Estimates for ideal, clean interfaces

BaPd(010) covered by TaP(103) was studied in ML-r²SCAN+rVV10, where its W_sep equals 1.42 J/m^2.